Within ML-HSE06, the (102) surface of CsTlCu2O2 in P-4 (from the bulk band edges) is found to have an E_vac − E_VBM of 4.0 eV.
Within ML-r2SCAN, Fe₂O₆S in C2/c (remark: without LO-TO splitting) is found to have a highest-frequency Γ mode without LO–TO splitting of 1156 cm^-1.
Au2LaCu in Cm was studied in ML-r²SCAN+rVV10 (remark: without LO-TO splitting), where its highest-frequency Γ mode without LO–TO splitting equals 171 cm^-1.
the RuAs₃O₉(011̄) surface in P1̄ (from the bulk band edges) was studied in ML-HSE06, where its E_vac − E_VBM equals 8.2 eV.
Within ML-r²SCAN and r²SCAN+rVV10, ZrScY₂O₅N in P31m is found to have an εs of 19.
the TiN(101̄0) surface in P6₃/mmc was studied in ML-r2SCAN, where its E_vac − EF equals 3.3 eV.
Zn₄Cu₃Te₃Au₁₄ in Cmmm was studied in ML-r2SCAN, where its predicted Eg equals 0.0 eV.
The Be_Re + Re_Be antisite pair in BeRe₄N₂ in Cmcm (charge: 0) was studied in ML-r2SCAN, where its formation energy of a pair of neighbouring anti-site defects equals 2.1 eV.
YTl2Si2 in P4/mmm was studied in ML-r2SCAN, where its bulk modulus B equals 62 GPa.
TaLi₆CsO₆ in R3̄m was studied in ML-r2SCAN (remark: without LO-TO splitting), where its highest-frequency Γ mode without LO–TO splitting equals 733 cm^-1.
Within ML-r2SCAN, Ca2MgO3 in P-3m1 is found to have an effective mass (holes) of 1.8 m_0.
Within ML-r2SCAN, Ni₄LaB₄ in P4₂/nmc is found to have an elastic shear modulus of 84 GPa.